CrAgAl2 (P4/mmm), (100) surface by ML-r2SCAN → work function 4.18 eV